Approximate values: calculated results with some random noise added.

Approximate r2SCAN+rVV10 | the ML ZrSe₃/TaC(100) interface (remark: the sheet didn't stay whole) | Wad (unrelaxed) | 1.62 J m⁻²
The approximate r2SCAN value of the W_sep (unrelaxed) for crystalline Zr3TiN4 on amorphous ZrO2 with 7 O/nm² between them (remark: a learned potential made the glass) is 5.31 J m⁻².
Note that the approximate r2SCAN W_sep (unrelaxed) for a film of Ta₃Hf on Al₂O₃ (remark: a learned potential made the glass) is about 3.3 J m⁻².
For a system consisting of a film of crystalline MoTaC₂ on ZrO₂ (remark: a learned potential made the glass), the approximate r2SCAN W_sep (unrelaxed) is about 1.7 J m⁻².
Evaluating the Wad (unrelaxed) for the ML MoTe₂/1T-TaSe₂ interface with approximate r2SCAN+rVV10 gives 0.07 J m⁻².
Method: approximate r2SCAN; property: W_sep (unrelaxed); structure: a film of crystalline Ru₃Ta on ZrO₂, with 2 O/nm² at the interface (remark: a learned potential made the glass); value: about 2.35 J m⁻².
